1. film of monoclinic InNbO4(110) on cubic ZnSe(110): ML-r2SCAN+rVV10 with HSE06 band edges valence band offset (InNbO4 relative to ZnSe) -2.4 eV
2. R-3m MgCN2(01-12) on P-3m1 MgAl2C2(0001): ML-r2SCAN+rVV10 with HSE06 band edges valence band offset (MgCN2 relative to MgAl2C2) -2.7 eV
3. film of orthorhombic BaPdS2(010) on cubic PbTe(100), lattice match 2: ML-r2SCAN+rVV10 with HSE06 band edges valence band offset (BaPdS2 relative to PbTe) -0.5 eV
4. film of InSe(0001) (P-6m2) on hexagonal Si3N4(0001): ML-r2SCAN+rVV10 with HSE06 band edges valence band offset (InSe relative to Si3N4) -0.1 eV
5. film of cubic Mg2GeO4(110) on orthorhombic Sr3GeO(010): ML-r2SCAN+rVV10 with HSE06 band edges valence band offset (Mg2GeO4 relative to Sr3GeO) -4.3 eV
6. film of tetragonal ZrGeO4(001) on monoclinic TaON(11-1): ML-r2SCAN+rVV10 with HSE06 band edges valence band offset (ZrGeO4 relative to TaON) -1.9 eV
7. film of cubic ZrOS(110) on orthorhombic LaScO3(001): ML-r2SCAN+rVV10 with HSE06 band edges valence band offset (ZrOS relative to LaScO3) 1.2 eV
8. P21/m HfS3(001) on I41/a SrMoO4(001): ML-r2SCAN+rVV10 with HSE06 band edges valence band offset (HfS3 relative to SrMoO4) 1.5 eV
9. film of cubic Th3Sb4(110) on tetragonal Cu2ZnGeSe4(101): ML-r2SCAN+rVV10 with HSE06 band edges valence band offset (Th3Sb4 relative to Cu2ZnGeSe4) 0.4 eV
10. film of orthorhombic Na2PtO2(001) on rhombohedral AgInO2(01-12): ML-r2SCAN+rVV10 with HSE06 band edges valence band offset (Na2PtO2 relative to AgInO2) 0.7 eV
11. F-43m ZnSe(110) on P-3m1 La2O3(0001): ML-r2SCAN+rVV10 with HSE06 band edges valence band offset (ZnSe relative to La2O3) 1.5 eV
12. film of monoclinic ZrSe3(001) on cubic Ca2Ta2O7(110): ML-r2SCAN+rVV10 with HSE06 band edges valence band offset (ZrSe3 relative to Ca2Ta2O7) 0.1 eV